Surrogate-model predictions

| Compound | Method | Separation work [J/m^2] |
|---|---|---|
| Cmce Ga(111) on P4/mmm PdHg(110) | ML-estimated r2SCAN+rVV10 | 2 |